Surrogate-model predictions (not simulated directly):

Calculations on tetragonal BaSrCaH₄I₂ (space group P4/nmm, tetragonal) with ML-r2SCAN meta-GGA yield a Young's modulus (Y) of 42.5 GPa.
With ML-r2SCAN meta-GGA, we obtain for LaAl2CoAg2 (space group P4mm) a lightness (L*) of 78.0.
With ML-r2SCAN+rVV10, we obtain for tetragonal ordered Mg₀.₇₅Zn₀.₂₅Te (space group P4̄m2, tetragonal) a phonon free energy Fph(100 K) of 21.2 meV/atom.
With ML-r2SCAN shifted to the HSE06 gap, we obtain for orthorhombic Rb₄Ga₂RaSn (space group Amm2, orthorhombic) a direct optical absorption onset E_onset at 1 μm⁻¹ of 0.70 eV.
Calculations on YV4AsPt2Rh4 (space group P4/mbm) with ML-r2SCAN meta-GGA yield an Im(ε) at 633 nm of 30.6.
With ML-r2SCAN meta-GGA, we obtain for tetragonal YPd₂Ge₂ (space group I4/mmm, tetragonal) an abs. cross section per particle volume (small sphere in water, 400–700 nm) of 24.5 μm²/μm³.
Calculations on a-Zn₀.₄₄Ga₀.₃₂Sn₀.₂₄O₁.₄ with ML-r2SCAN+rVV10 (remark: a learned potential made the glass) yield an average bond length of 1.982 Å.
Calculations on trigonal MgIn₄P₄S (space group P3m1, trigonal) with ML-r2SCAN+rVV10 yield a predicted direct gap Eg^dir of 1.24 eV.
Calculations on YInTe3 (space group R3m) with ML-r2SCAN+rVV10 and r2SCAN yield a largest longitudinal piezoelectric modulus d of 8.0 pC/N.
Calculations on PbPdBr6 (space group C2/c) with ML-r2SCAN shifted to the HSE06 gap yield a predicted offset of the absorption onset above the band gap of 0.134 eV.
With ML-HSE06 hybrid DFT, we obtain for the (111̄) surface plane of triclinic Cs₉AlBi₃As₃S₁₅ (space group P1̄, triclinic) (from the bulk band edges) an EA of 1.74 eV.
Calculations on hexagonal Mg₃Rh₃Ga₂B (space group P6̄2m, hexagonal) with ML-r2SCAN meta-GGA yield a density of electronic states at εF of 0.276 per eV per atom.